ML-DFT-r2SCAN predicts that Mn in dilute solid solution in bcc Ca has a solution energy relative to the elemental solute of 0.73 eV. an ML model of a learned potential gives germanium-silicon-arsenic-tellurium-selenium glass (18 at.% Ge, 18 at.% Si, 28 at.% As, 11 at.% Te and 25 at.% Se) a density ρ of 4.26 g/cm3. ML-DFT-r2SCAN gives Zr5MgSr2C2N2(10-1) (#15) a work function of 2.86 eV. ML-DFT-r2SCAN predicts that largely disordered TiY on an a-Al2O3 substrate (remark: a learned potential made the glass; this method failed a lab check) has an effective workfunction Φ_eff of 3.26 eV. ML-DFT-HSE06 predicts that HfK2F6 (#136) has an electronic dielectric constant of 1.89. ML-r2SCAN+rVV10 gives ZnSeO3(H2O) (2L) (remark: this method failed a lab check) a separation energy per unit area of 0.267 J/m^2. ML-DFT-r2SCAN gives P in dilute solid solution in fcc Ag a solution energy relative to the elemental solute of 0.77 eV. ML-r2SCAN+rVV10 predicts that the Rh–Ti antisite pair in IrRhTi2As2 (#1) (charge: 0) has a ΔE for site exchange of a nearby atom pair of 2.05 eV. ML-r2SCAN+rVV10 with HSE06 band edges gives Ag(001) on CaZrO3(001) (orthorhombic perovskite structure) an n-type Schottky barrier height of 2.01 eV. ML-r2SCAN+rVV10 with HSE06 band edges gives the cubic NiMnSb (111)/cubic BaZrO3 (100) interface (remark: this method failed a lab check) an n-type Schottky barrier height of 1.16 eV. ML-DFT-r2SCAN gives the (001) surface of NaLa5Cd4Cr4O24 (Cm) a γ_surf of 0.56 J/m^2. ML-r2SCAN with HSE06's shift gives W14.3Si14.3O71.4 glass (remark: a learned potential made the glass; this method failed a lab check) an estimated Tauc gap energy E_T of 4.30 eV. ML-DFT-HSE06 predicts that a substitutional I impurity at the O site (I_O) in V2CdO6 (#12) (remark: further charges may be stable) has a (+/0) donor level above the valence band of 2.23 eV. ML-DFT-r2SCAN gives amorphous Ti62Ca32W6 (remark: a learned potential made the glass) a density ρ of 3.53 g/cm3. ML-r2SCAN+rVV10 gives monoclinic Te2O5 (001) deposited on trigonal La2O3 (0001) (remark: this method failed a lab check) a work of separation per unit area of 1.01 J/m^2. ML-r2SCAN with hybrid band edges gives the InAs/a-Sc0.6Mg0.4O1.3 interface (remark: a learned potential made the glass; this method failed a lab check) a CBO (barrier for electrons) of 3.37 eV. ML-DFT-r2SCAN gives ZnY2BaS5 (#140) (remark: without LO-TO splitting) a maximum zone-center phonon frequency (no LO-TO splitting) of 392 cm^-1. ML-DFT-r2SCAN gives Bi7CaLiSi6S24 (#143) a bulk modulus K of 30.2 GPa. ML-DFT-r2SCAN predicts that the interface between ScGa3 and InAlAs2 (110) has an interface energy per unit area of 0.40 J/m^2. ML-r2SCAN with HSE06 band edges predicts that the interface between Ni3Sb and Si (111) (remark: this method failed a lab check) has an n-type Schottky barrier height of 0.53 eV. ML-r2SCAN+rVV10 predicts that the (100) surface of RbLiSe (Pnma) has an ionization potential (IP) of 2.62 eV. ML-r2SCAN+rVV10 predicts that silicon-antimony-tellurium glass (50 at.% Si, 23 at.% Sb and 27 at.% Te) (remark: a learned potential made the glass) has a ΔE_f of 0.12 eV/atom. ML-DFT-r2SCAN predicts that Nb2MgO4 (#225) has an effective hole mass of 1.47 m0. ML-DFT-r2SCAN gives a neutral missing Sc atom (VSc) in Sr2Sc2B4O11 (#15) (under scandium-rich conditions) a defect formation energy of 14.12 eV. ML-HSE06+SOC gives Al0.5Ga0.5As/In0.3125Ga0.6875P on GaAs0.625P0.375(110) (remark: this method failed a lab check) a CBO (In0.3125Ga0.6875P relative to Al0.5Ga0.5As) of 0.08 eV. ML-DFT-r2SCAN predicts that RbK2SiF7 (#164) (calculated at 300 K) has a κ_lat without phonon-isotope scattering of 1.04 W m⁻¹ K⁻¹. ML-DFT-r2SCAN predicts that SiB1.083 glass (mass density 2.487 g cm⁻³) (remark: a learned potential made the glass) has a low-frequency dielectric constant of 20.9. ML-DFT-r2SCAN predicts that La2MgSi6 (P63/m) has an E_form of -0.37 eV/atom. ML-DFT-r2SCAN predicts that a neutral In vacancy in Ca6In5Rh (R-3c) (In-rich) has a defect formation energy of 1.18 eV. ML-DFT-r2SCAN predicts that Ru6Mo3Ta2Zr2 (#12) has an E_form of -0.27 eV/atom. ML-DFT-r2SCAN predicts that Ni2La2Ge2C(001) (#12) has a work function of 2.64 eV. ML-r2SCAN+U+rVV10 predicts that MnTl4I6 (#128) has an estimated energy gap of 2.51 eV.